| Formula | Symmetry | Method | εs |
|---|---|---|---|
| ordered Na₃GeTe₀.₅Se₃S₁.₅ | No. 12 | ML-r2SCAN | 12.8 |
| magnesium thorium scandium oxide MgThSc₂O₆ | No. 6 | ML-r2SCAN+U and HSE06 | 25.6 |
| magnesium vanadium oxide Mg₉V₁₆O₂₅ | No. 12 | ML-r2SCAN+U and HSE06 | 10.0 |
| BaBe₂Ge₃La₆O₁₈ | No. 5 | ML-r2SCAN | 21.5 |
| AlF₄SSm | No. 63 | ML-r2SCAN and r2SCAN+rVV10 | 11.0 |
| F₂GdH₄Tb | No. 161 | ML-r2SCAN | 15.3 |
| bismuth indium sulfide BiInS₃ | No. 1 | ML-r2SCAN and r2SCAN+rVV10 | 29.5 |
| Bi₃SbTe₆ | No. 8 | ML-r2SCAN | 96 |
| C₂Si | No. 96 | ML-r2SCANh | 13.2 |
| tin oxide SnO₃ | No. 44 | ML-r2SCAN+U, with HSE06's ε∞ | 8.6 |
| strontium aluminum nitride Sr₃AlN₃ | No. 64 | ML-r2SCAN and r2SCAN+rVV10 | 18.0 |
| TiSbCO5 | Cmce | ML-r2SCAN+U | 20.4 |
| rubidium holmium cobalt selenide RbHoCoSe₃ | No. 63 | ML-r2SCAN+rVV10 and PBEsol+U | 12.2 |
| ordered In₀.₂₅Ga₀.₇₅S | No. 11 | ML-r2SCAN and r2SCAN+rVV10 | 9.8 |
| CuGeO₃ | No. 161 | ML-r2SCAN | 13.8 |
| ZnTa4O8 | P3m1 | ML-r2SCAN+U and HSE06 | 19.8 |
| Ba₃OS₂ | No. 164 | ML-r2SCAN and r2SCAN+rVV10 | 23.1 |
| CsUO2(NO3)3 | R-3c | ML-r2SCAN | 4.76 |
| magnesium gallium sulfide MgGa₂S₄ | No. 70 | ML-r2SCAN | 8.9 |
| CsRb3Te4 | I4/m | ML-r2SCAN+rVV10 | 8.3 |
| calcium indium oxide CaIn₂O₄ | No. 62 | ML-r2SCAN | 17.4 |
| Ca₂NiO₆Te | No. 141 | ML-r2SCAN+U and HSE06 | 14.1 |
| gold lead fluoride Au₂PbF₈ | No. 2 | ML-r2SCAN and r2SCAN+rVV10 | 9.9 |
| CaMgOS | No. 186 | ML-r2SCAN | 9.7 |
| cesium radium mercury telluride Cs₂RaHg₂Te₄ | No. 140 | ML-r2SCAN and r2SCAN+rVV10 | 12.7 |
| BCa₂ClO₃ | No. 12 | ML-r2SCAN | 7.8 |
| HgCd3S4 | I-42m | ML-r2SCAN and r2SCAN+rVV10 | 11.2 |
| mercury indium telluride HgIn₂Te₄ | No. 82 | ML-r2SCAN+rVV10 | 14.1 |
| barium strontium gadolinium oxide BaSr₂Gd₆O₁₂ | No. 174 | ML-r2SCAN | 23.6 |
| radium tin oxide Ra₂Sn₃O₈ | No. 12 | ML-r2SCANh | 10.0 |
| strontium scandium rhodium oxide Sr₃ScRhO₆ | No. 167 | ML-r2SCAN | 13.3 |
| SrIn2Se4 | Cccm | ML-r2SCAN and r2SCAN+rVV10 | 10.8 |